weberite-type Y3TaO7 [C2221] was studied in ML-r²SCAN (remark: without LO-TO splitting), where its top zone-centre optical mode equals 885 1/cm. Within ML-r²SCAN, WCoSi2 [P63/mmc] (remark: without LO-TO splitting) is found to have a top zone-centre optical mode of 440 1/cm. CaGe2VO6 [C2/c] was studied in ML-PBEsol+U (remark: without LO-TO splitting), where its top zone-centre optical mode equals 823 1/cm. Within ML-r²SCAN, Li3Sr2Mn6O6N6F [P63/m] (remark: without LO-TO splitting) is found to have a top zone-centre optical mode of 914 1/cm.